Estimated by a model fitted to DFT

[ML-predicted HSE06] wurtzite AlN, single Ca atom replacing Al and Sn occupying one Al site side by side (remark: shallow levels aren't counted): transition level above valence band (+2/+1) = 0.11 eV
[ML-estimated HSE06] zinc-blende CdTe (F-43m), 1NN complex of As substituting for Te with S on the Te sublattice: charge-neutral pair binding energy = -0.09 eV
[ML-estimated HSE06] Si2N2O (Cmc21), W_Si-Be_i pair: binding energy for E_F pinned at mid-gap = 0.93 eV
[ML-estimated HSE06] hafnon, HfSiO4, Ti substituting for Hf in the first coordination shell of one Ni atom in an interstitial position (remark: shallow levels aren't counted): ε(+2/+1) above the valence band maximum = 2.43 eV